Within ML-DFT (r2SCAN), monoclinic Ho₂Ti₄Cr₃C₈ (holmium titanium chromium carbide) (P2₁/m, #11) is found to have a shear modulus G of 128 GPa.
hexagonal Zr₅Ga₃ intermetallic (P6₃/mcm, #193) was studied in ML-DFT (r2SCAN), where its shear modulus G equals 68 GPa.
monoclinic Au₂InSnBi intermetallic (C2/m, #12) was studied in ML-r2SCAN+rVV10, where its shear modulus G equals 19 GPa.
Within ML-DFT (r2SCAN), orthorhombic RbGd₃NbV₃O₁₅ (Pna2₁, #33) is found to have a shear modulus G of 37 GPa.
Y6CoTe2 (P-62m) was studied in ML-DFT (r2SCAN), where its shear modulus G equals 33 GPa.
monoclinic YMgFe₂IrZn (Cm, #8) was studied in ML-DFT (r2SCAN), where its shear modulus G equals 45 GPa.
rhombohedral potassium yttrium polyphosphate (KYP₄O₁₂) (R3, #146) was studied in ML-DFT-PBEsol, where its shear modulus G equals 23 GPa.
Within ML-DFT (LDA), Tm3FeMoPt17 (P63mc) is found to have a shear modulus G of 90 GPa.
Within ML-DFT (r2SCAN), orthorhombic NiAg₂ intermetallic (Immm, #71) is found to have a shear modulus G of 39 GPa.
orthorhombic BaCoSi₂ (barium cobalt silicide) (Pmmn, #59) was studied in ML-DFT (r2SCAN), where its shear modulus G equals 36 GPa.
Within ML-DFT (r2SCAN), Cr8MoTa2 (C2/m) is found to have a shear modulus G of 105 GPa.
tetragonal YPt₆Ga intermetallic (P4/mmm, #123) was studied in ML-DFT (r2SCAN), where its shear modulus G equals 66 GPa.
Ti11V3SiSn5 (P-43m) was studied in ML-DFT-PBEsol, where its shear modulus G equals 47 GPa.
Within ML-r2SCAN+D4, monoclinic Ag₁₂Sn₄Bi₇As₂₁ (silver tin bismuth arsenide) (P2₁/m, #11) is found to have a shear modulus G of 24 GPa.
orthorhombic SrSb₂Te₄ (Pnma, #62) was studied in ML-r2SCAN+rVV10, where its shear modulus G equals 16 GPa.
rhombohedral Ti₆CSb (R3̄, #148) was studied in ML-DFT (r2SCAN), where its shear modulus G equals 65 GPa.
BaLu2B2O7 (Cmcm) was studied in ML-r2SCAN+rVV10, where its shear modulus G equals 60 GPa.
triclinic C₈H₆O₅Zn (P1̄, #2) was studied in ML-r2SCAN+D4, where its shear modulus G equals 11 GPa.
Within ML-DFT (r2SCAN), orthorhombic TaGa intermetallic (Pnma, #62) is found to have a shear modulus G of 87 GPa.
Nb3V(PO4)6 (P1) was studied in ML-r2SCAN+U, where its shear modulus G equals 42 GPa.
Within ML-DFT-PBEsol, tetragonal BaGa₄Ge₂O₁₁ (I4̄2m, #121) is found to have a shear modulus G of 34 GPa.
Within ML-DFT (r2SCAN), Co2Si-type dinickel germanide is found to have a shear modulus G of 48 GPa.
Within ML-DFT-PBEsol, orthorhombic La₃Ge₃Si (Imm2, #44) is found to have a shear modulus G of 41 GPa.
As2S3 (P21/c) was studied in ML-r2SCAN+rVV10, where its shear modulus G equals 13 GPa.
Within ML-DFT-PBEsol, orthorhombic MoNiB₃ (molybdenum nickel boride) (Cmcm, #63) is found to have a shear modulus G of 157 GPa.
Within ML-r2SCAN+U+rVV10, tetragonal SiTaV₂O₉Cl (P4/n, #85) is found to have a shear modulus G of 35 GPa.
Within ML-DFT (r2SCAN), rhombohedral Ca₂LaRh intermetallic (R3m, #160) is found to have a shear modulus G of 10 GPa.
Within ML-DFT (r2SCAN), tetragonal Pd₃Hg₂Se (palladium mercury selenide) (P4/mmm, #123) is found to have a shear modulus G of 20 GPa.
Within ML-r2SCAN+U, cubic Rb₃Mo₁₂O₃₆(AsO₄) (I23, #197) is found to have a shear modulus G of 21 GPa.
triclinic AgW(SeO₄)₂ (P1̄, #2) was studied in ML-DFT (r2SCAN), where its shear modulus G equals 19 GPa.
Within ML-DFT (r2SCAN), hexagonal Hf₄AlGeN₂ (P6̄m2, #187) is found to have a shear modulus G of 106 GPa.
Within ML-DFT (r2SCAN), tetragonal Sr₃Ga₂Co₄Ag₂GeAu₄ (P4/mmm, #123) is found to have a shear modulus G of 28 GPa.